{"formula": "Zr2O3Se", "sg": "P4/nmm", "xc": "ML-r2SCAN+rVV10", "hole effective mass mp* [m0]": 0.68}
{"formula": "Cs2Mg3SnP4", "sg": "Cm", "xc": "ML-r2SCAN+rVV10", "hole effective mass mp* [m0]": 0.82}
{"formula": "trigonal BaFeCo₃B₂IrO₁₂", "sg": "P3", "xc": "ML-r2SCAN+U", "hole effective mass mp* [m0]": 10.1}
{"formula": "Li2CeH6", "sg": "R-3", "xc": "ML-r2SCAN+rVV10", "hole effective mass mp* [m0]": 1.97}
{"formula": "CsCaYBr6", "sg": "P-1", "xc": "ML-r2SCAN+rVV10", "hole effective mass mp* [m0]": 5.1}
{"formula": "orthorhombic hafnium oxynitrate", "sg": "Pnma", "xc": "ML-r2SCAN+rVV10, without spin-orbit coupling, averaged at 300 K, over all directions", "average effective mass of holes [m0]": 6.6}
{"formula": "SiTe3", "sg": "R3", "xc": "ML-r2SCAN+rVV10", "hole effective mass mp* [m0]": 1.14}
{"formula": "orthorhombic MnRaS₂", "sg": "Cmcm", "xc": "ML-r2SCAN meta-GGA", "hole effective mass mp* [m0]": 2.53}
{"formula": "Ba2Ga2O5", "sg": "R3m", "xc": "ML-r2SCAN meta-GGA", "hole effective mass mp* [m0]": 4.4}
{"formula": "monoclinic SnInZnCl₅", "sg": "C2/c", "xc": "ML-r2SCAN+rVV10", "hole effective mass mp* [m0]": 1.75}
{"formula": "orthorhombic CdMg₂Te₃", "sg": "Pnnm", "case": "carriers: both", "xc": "ML-HSE06 with spin-orbit coupling where it matters, averaged at 300 K, over all directions", "avg. mh* at the HSE06 level [m0]": 0.85}
{"formula": "monoclinic HfCrKSe₄", "sg": "P2/m", "xc": "ML-r2SCAN+rVV10", "hole effective mass mp* [m0]": 0.60}
{"formula": "orthorhombic PdAl₂Br₄Cl₄", "sg": "Cmce", "xc": "ML-r2SCAN+rVV10", "hole effective mass mp* [m0]": 6.2}
{"formula": "tetragonal Bi₆ZrTeO₁₄", "sg": "P4₁2₁2", "xc": "ML-r2SCAN meta-GGA", "hole effective mass mp* [m0]": 4.2}
{"formula": "ScAlAs2O6", "sg": "R3", "xc": "ML-r2SCAN+U", "hole effective mass mp* [m0]": 2.33}
{"formula": "rhombohedral P₃RuPb₄F₂₈", "sg": "R3m", "xc": "ML-r2SCAN+rVV10, averaged at 300 K", "average effective mass of holes [m0]": 19.2}
{"formula": "triclinic C₁₅H₁₀Cl₂N₂O₂", "sg": "P1̄", "xc": "ML-r2SCAN+rVV10", "hole effective mass mp* [m0]": 8.2}
{"formula": "orthorhombic PtCsFrSb₂", "sg": "Cmcm", "xc": "ML-r2SCAN+rVV10", "hole effective mass mp* [m0]": 0.99}
{"formula": "triclinic Al₂ScInO₆", "sg": "P1̄", "xc": "ML-r2SCAN, averaged at 300 K, over all directions", "average effective mass of holes [m0]": 3.7}
{"formula": "tetragonal GaCdBO₄", "sg": "I4̄", "xc": "ML-r2SCAN meta-GGA", "hole effective mass mp* [m0]": 3.5}
{"formula": "orthorhombic CuV₂Li₂O₆", "sg": "Pnma", "xc": "ML-r2SCAN+U", "hole effective mass mp* [m0]": 6.9}
{"formula": "triclinic Si₃₄H₃₀N₄O₁₂", "sg": "P1̄", "xc": "ML-r2SCAN+rVV10", "hole effective mass mp* [m0]": 3.3}
{"formula": "tetragonal AgSrSF", "sg": "P4/nmm", "xc": "ML-r2SCAN meta-GGA", "hole effective mass mp* [m0]": 1.16}
{"formula": "monoclinic C₁₀H₁₆N₂S₂", "sg": "Cm", "xc": "ML-r2SCAN+rVV10", "hole effective mass mp* [m0]": 5.7}